Surrogate-model predictions

surrogate r²SCAN+rVV10 gives Fm-3m Pd(110) on Cmcm YGe3(010) an interfacial work of separation of 4.7 J m-2.
surrogate r²SCAN+rVV10 gives NaCl (100) [Fm-3m] on a LaCuOS (101) [P4/nmm] substrate an interfacial work of separation of 0.51 J m-2.
surrogate r²SCAN+rVV10 predicts that the YAlO3 (001)/Ba (110) interface (remark: this method failed a lab check: a work of adhesion's change between two substrates) has an interfacial work of separation of 0.9 J m-2.
surrogate r²SCAN+rVV10 gives InGaO3 (0001) [P63/mmc] on a MoS2 (0001) [R3m] substrate an interfacial work of separation of 0.31 J m-2.
surrogate r²SCAN+rVV10 gives P63/mmc Ti3SiC2(0001) on Pbcm TlF(100) (remark: this method failed a lab check: work of separation) an interfacial work of separation of 1.3 J m-2.
surrogate r²SCAN+rVV10 gives ScB2 (11-20) [P6/mmm] on a BaI2 (100) [Pnma] substrate (remark: this method failed a lab check: work of separation) an interfacial work of separation of 0.55 J m-2.
surrogate r²SCAN+rVV10 gives P-3m1 MgO2H2(0001) on Cmc21 Si2N2O(100) an interfacial work of separation of 1 J m-2.
surrogate r²SCAN+rVV10 predicts that Al4CO4 (010) [Cmc21] on a CsPbBr3 (100) [Pm-3m] substrate has an interfacial work of separation of 0.72 J m-2.